Sn(C2H6)(HF)2F2·2H2O (P1)
functional: ML-HSE06
estimated energy gap: 6.2 eV